Surrogate-model predictions

At the ML-HSE06 hybrid DFT level, substitutional Al next to Mn in an interstitial position in c-silicon shows a binding energy (positive if they attract) (Al_Si(-1) + Mn_i(+1) → Al_Si–Mn_i(0)) of 0.73 eV. According to ML-HSE06 hybrid DFT, a zirconium divacancy in monoclinic zirconium dioxide (remark: shallow levels aren't counted) has a transition level above valence band (-6/-8) of 2.73 eV. At the estimated HSE06 hybrid DFT level, Sr on Si's site next to Zr on Si's site in α-quartz SiO2 (P3221) shows a binding energy (positive if they attract) (Sr_Si(-2) + Zr_Si(0) → Sr_Si–Zr_Si(-2)) of 0.1 eV. According to ML-predicted HSE06 hybrid DFT, Mg on Hf's site next to P on O's site in monoclinic HfO2 (P21/c) has a binding energy (positive if they attract) (Mg_Hf(0) + P_O(+5) → Mg_Hf–P_O(+5)) of 4.17 eV.